| Formula | Space group | Case | Functional | Result |
|---|---|---|---|---|
| BaN$_4$TiY$_2$ | C2/c | Ti_Y + Y_Ti antisite pair, charge: 0 | ML-r²SCAN | swap energy ΔE$_{swap}$ for two nearby atoms 2.28 eV |
| HfPd$_5$Si | P4/mmm | - | ML-r²SCAN | ω$_p$ 2.97 eV |